| Formula | Symmetry | System | Theory | Remark | Result |
|---|---|---|---|---|---|
| (111) Hg4SeS3 surface | No. 10 | from the bulk band edges | ML-r2SCAN | - | valence band maximum below the vacuum level 5.67 eV |
| YB12(110)/Na2Se(111) interface | - | - | ML-r2SCAN+rVV10 | this method failed a lab check | work of separation per unit area 0.71 J/m² |
| YF3 (yttrium(III) fluoride) | No. 127 | (110) facet, from the bulk band edges | ML-r2SCAN | - | valence band maximum below the vacuum level 9.72 eV |
| HgCdS2 | P-4m2 | Ge on Cd's site | ML-HSE06 | further charges may be stable | (+/0) CTL above the VBM 1.18 eV |